Task: estimate the ML-r²SCAN+rVV10 result for Sr$_{4}$Ca$_{2}$CdBi$_{4}$ intermetallic in Ibam.
Answer: hole mass 0.7 m_e

Task: estimate the ML-r2SCAN meta-GGA result for Al$_{2}$MgGeN$_{4}$ in I-42m.
Answer: formation energy -1.2 eV per atom

Task: estimate the ML-r²SCAN+rVV10 with HSE06 band edges result for P6/mmm ZrB2(10-11) on Ia-3 Mg3P2(100) (remark: this method failed a lab check).
Answer: electron barrier 0.5 eV

Task: estimate the ML-r²SCAN+rVV10 with HSE06 band edges result for Ni (001) bonded to corundum-type Ga$_{2}$O$_{3}$ (0001).
Answer: electron barrier 1.6 eV

Q: What does ML-PBEsol + spin-orbit coupling give for Ir$_{2}$Sn$_{4}$V$_{7}$Ti$_{7}$Li$_{2}$ in Pm-3m?
A: The phonon-limited resistivity at 300 K is 163 μΩ cm.

Task: estimate the ML-r²SCAN+rVV10 with HSE06 band edges result for $\mathrm{I_{S}}$ in MgCd$_{2}$S$_{3}$ (magnesium cadmium sulfide) in Cmc2$_{1}$ (remark: further charges may be stable).
Answer: transition level above valence band (+1/0) 2.9 eV

Q: What does ML-r²SCAN on a learned potential's paths give for N migration by the vacancy mechanism in Ta3Cr3N in Fd-3m (path: the easiest)?
A: The migration barrier is 3.3 eV.

Q: What does ML-HSE06 hybrid DFT give for HfY$_{12}$Si$_{6}$Se$_{7}$ in R-3?
A: The estimated band gap is 0.0 eV.

Q: What does ML-r²SCAN with HSE06 band edges give for ZrB$_{2}$ on an In$_{2}$AsP (110) substrate (remark: this method failed a lab check)?
A: The electron barrier is -0.1 eV.

Q: What does ML-HSE06 hybrid DFT give for CaLi$_{2}$GeSe$_{4}$ in I-42m?
A: The estimated band gap is 2.2 eV.

Q: What does ML-r2SCAN meta-GGA give for a (11-20)-oriented surface of Al$_{2}$S (aluminum sulfide) in P-3m1?
A: The surface energy is 0.4 J/m².

Task: estimate the ML-r²SCAN with hybrid band edges result for the a-Al$_{2}$Ca$_{2}$S$_{5}$/GaN heterojunction (remark: a learned potential made the glass; this method failed a lab check).
Answer: electron barrier 1.8 eV

Task: estimate the ML-r²SCAN+rVV10 result for Ba$_{3}$Co$_{2}$F$_{12}$ (barium cobalt fluoride) in Pn-3m.
Answer: bulk modulus 66 GPa

Task: estimate the ML-HSE06 + spin-orbit coupling result for the Ga$_{0.5}$In$_{0.5}$As–In$_{0.5}$Al$_{0.0625}$Ga$_{0.4375}$Sb heterointerface, (001) orientation, at the in-plane lattice constant of GaSb (remark: this method failed a lab check).
Answer: electron barrier from the first layer into the second 0.8 eV

Task: estimate the ML-r2SCAN meta-GGA result for HfSc$_{6}$Zn$_{48}$Cu$_{3}$ intermetallic in P-6m2.
Answer: shear modulus 52 GPa

Q: What does ML-DD-r²SCANH with spin-orbit coupling give for GaH2P3O10 in P21/c?
A: The estimated band gap is 10.1 eV.

Task: estimate the ML-r²SCAN with HSE06 band edges result for $\mathrm{V_{O}}$ in C$_{3}$H$_{6}$BiN$_{9}$O in P2$_{1}$/c (at the allowed chemical potentials that minimize its formation energy) (remark: further charges may be stable).
Answer: formation energy with Fermi level in mid gap 1.4 eV

Q: What does ML-r2SCAN meta-GGA give for Ga$_{2}$Ba$_{4}$NaB$_{8}$O$_{18}$Br$_{3}$ in P4$_{2}$nm?
A: The static dielectric constant is 8.

Q: What does ML-r2SCAN meta-GGA give for Nd2Pd2Pb in P4/mbm?
A: The phonon-limited resistivity at 300 K is 36 μΩ cm.

Q: What does ML-r²SCAN+rVV10 give for Pt3Sn(111) on HfSi(210) (FeB structure) (remark: this method failed a lab check)?
A: The work of separation is 3.5 J/m².

Task: estimate the ML-r2SCAN meta-GGA result for a stack with a mixed oxide of praseodymium (75%) and germanium (25%) between amorphous SiO$_{2}$ and amorphous HfO$_{2}$ (remark: a learned potential made the glass; this method failed a lab check; the HfO2 is largely crystalline).
Answer: threshold shift -0.49 V

Task: estimate the ML-r²SCAN+rVV10 result for FrAsS$_{3}$ in Immm.
Answer: shear modulus 6 GPa

Q: What does ML-r²SCAN+rVV10 give for Cr (110) bonded to V$_{2}$C (110) (remark: this method failed a lab check)?
A: The work of separation is 4.1 J/m².

Task: estimate the ML-r2SCAN meta-GGA result for a crystalline Pd$_{3}$Ir gate on a-Al$_{2}$O$_{3}$ (remark: a learned potential made the glass).
Answer: unrelaxed work of separation 1.1 J/m²